ML-r2SCAN gives amorphous Si88Mg12 oxynitride with 27% N (remark: a learned potential made the glass) an estimated electronic band gap taking tail states into account of 3.7 eV. ML-r2SCAN predicts that O<sub>2</sub>SSr<sub>2</sub>TeZn<sub>2</sub> (P3m1) has a static ε<sub>r</sub> of 11. ML-r²SCAN and r²SCAN+rVV10 gives KYZnSe<sub>3</sub> (potassium yttrium zinc selenide) (C2/m) a static ε<sub>r</sub> of 11. ML-r2SCAN gives CeTi<sub>11</sub>O<sub>24</sub> (cerium titanium oxide) (Cm) a compression modulus of 181 GPa.